Rough figures, taken from calculations and perturbed at random

## HfO2 in Pca2_1, #29, Zr–vacancy defect pair (Zr_{Hf}–V_{Hf})
approximate HSE06 results
remark: Zr_Hf–v_Hf(0) has rearranged away from the named sites; the host may rearrange around Zr_Hf–v_Hf(0); the host may rearrange around Zr_Hf–v_Hf(-1); Zr_Hf–v_Hf can rearrange into a lower defect
(-1/0) thermodynamic transition level below the conduction band edge: 4.38 eV

## 3C-SiC, Al–B defect pair (Al_{Si}–B_{C})
approximate HSE06 results
remark: Al_Si(0) may not be converged
E_b (isolated defects minus complex) for E_F at the VBM: 1.16 eV